La6Hf3N10 in C2/m by ML-r2SCAN meta-GGA -> bulk modulus 143 GPa
V6Ca11O26 in P-1, #2 by ML-r²SCAN+U -> bulk modulus 77 GPa
Mn3Li4OF11 in P1, #1 by ML-r²SCAN+U -> bulk modulus 53 GPa
Ta4MgCs2O12 in R-3, #148 by ML-r²SCAN+rVV10 -> bulk modulus 70 GPa